formula  symmetry  case  method  remark  result
tetragonal Nd2O2Te(103)/cubic Ge(100) interface, coincidence cell 4  -  -  ML-r²SCAN+rVV10 with HSE06 band edges  4f levels left out  barrier height for holes going from Nd2O2Te to Ge -1.23 eV
Mn  I4/mmm  dilute Sn solute  ML-DFT-r2SCAN  -  solution energy E_sol (elemental solute reference) -0.03 eV
amorphous Si0.66B0.34O1.18N0.44  -  -  ML-DFT-r2SCAN  a learned potential made the glass  static dielectric constant 4.49
HgCdSi2As4  No. 17  -  ML-DFT-HSE06  -  estimated band gap 0.96 eV
Rb6U2Mo4O21(100) surface  No. 2  from the bulk band edges  ML-DFT-r2SCAN  -  valence band maximum below the vacuum level 5.98 eV
amorphous Al2O3-BaO-ZrO2 (molar ratio 70.9:15.4:13.7)  -  -  ML-r²SCAN+rVV10  a learned potential made the glass  energy of formation -3.27 eV atom⁻¹
AuPt4(110) surface  No. 87  -  ML-DFT-r2SCAN  -  work function 5.39 eV
MnCo(PO4)2  No. 1  -  ML-r²SCAN+U  -  bulk modulus B0 125 GPa